Learned estimates of DFT results for materials that may not exist

## bilayer of TiSiTe
ML-r2SCAN+rVV10 results
remark: this method failed a lab check
work of separation: 0.459 J m-2